This document contains no calculations or measurements, only machine-learned estimates of what each named method would give. Some random noise has been added.

The surrogate r²SCAN data give the solute segregation energy (energy with the dopant at its preferred interface site less that with it in the semiconductor) for the Sc interstitial at the junction of YPb2 and Si(111) (remark: an idealized interface) as -2.5 eV.
Note on the Sc$_{\mathrm{i}}$–Zn$_{\mathrm{i}}$ pair in bixbyite In$_{2}$O$_{3}$ (Ia$\bar{3}$, No. 206): binding energy E$_{b}$ for neutral defects (positive = bound) with surrogate HSE06 is -1.0 eV.
With the surrogate r2SCAN+rVV10 functional, the relaxed interfacial work of separation for Sb(0001) deposited over O at 1.29 monolayer coverage on Ti-ended Ti2SnC(0001) (remark: this method has passed no lab check, and failed one on pairs that react) works out to 0.6 J/m².
In the case of an antimony–tungsten defect pair (Sb$_{O}$–W$_{i}$) in alpha-Al$_2$O$_3$ (R-3c), the binding energy (positive if they attract) (between neutral defects) from surrogate HSE06 is about 4.9 eV.
What does surrogate r²SCAN give for the segregation energy per atom (most stable interface position minus a position inside the semiconductor) of CaGe (CrB type) on Si(110) with one Pt atom in an interstitial position at the interface (remark: an idealized interface)? -2.0 eV.
